Estimates for ideal, clean interfaces

{"compound": "CuPd(110)/Mo2C(111) stack", "method": "ML-predicted r2SCAN+rVV10", "remark": "this method has passed no lab check, and failed one on pairs that react", "interfacial work of separation [J/m^2]": 3.5}
{"compound": "Tl2PtCl6(111) with a hexagonal BN(0001) overlayer", "method": "ML-predicted r2SCAN+rVV10", "interfacial work of separation [J/m^2]": 0.3}
{"compound": "V2C(010) with a ZrNi3(0001) overlayer", "method": "ML-predicted r2SCAN+rVV10", "interfacial work of separation [J/m^2]": 4.5}
{"compound": "Cu2CdGeTe4(001) with a LaTe(100) overlayer", "method": "ML-predicted r2SCAN+rVV10", "remark": "this method failed a lab check: work of separation", "interfacial work of separation [J/m^2]": 1.2}
{"compound": "BaAgP(0001) with a BaMg2P2(0001) overlayer", "method": "ML-predicted r2SCAN+rVV10", "interfacial work of separation [J/m^2]": 1.2}
{"compound": "ScTaO4(110) with a Cu3Au(110) overlayer", "method": "ML-predicted r2SCAN+rVV10", "remark": "this method failed a lab check: work of separation", "interfacial work of separation [J/m^2]": 1.1}
{"compound": "Mo3B2(100) with a monoclinic MoTe2(001) overlayer", "method": "ML-predicted r2SCAN+rVV10", "interfacial work of separation [J/m^2]": 1.9}
{"compound": "orthorhombic perovskite BaTiO3(100) with a HfIr3(100) overlayer", "method": "ML-predicted r2SCAN+rVV10", "remark": "this method failed a lab check: work of separation", "interfacial work of separation [J/m^2]": 3.4}
{"compound": "LiF(100) with a SnSe2(0001) overlayer", "method": "ML-predicted r2SCAN+rVV10", "interfacial work of separation [J/m^2]": 0.2}
{"compound": "Ge4As2Te7(0001) with a SiO2(100) [P43212] overlayer", "method": "ML-predicted r2SCAN+rVV10", "interfacial work of separation [J/m^2]": 0.8}
{"compound": "Pm-3m YB6(110) on Fddd Sc2Te3(001)", "method": "ML-predicted r2SCAN+rVV10", "remark": "this method failed a lab check: work of separation", "interfacial work of separation [J/m^2]": 1.5}
{"compound": "MgB2(10-11) with a Nb5Se4(110) overlayer", "method": "ML-predicted r2SCAN+rVV10", "interfacial work of separation [J/m^2]": 1.5}